# Estimates from a network trained on simulations for possibly hypothetical materials

When KBaAg2Te4 (I4mm, No. 107) is calculated with ML-r2SCAN+rVV10, the best-axis ρλ is 21 ×10⁻¹⁶ Ω m².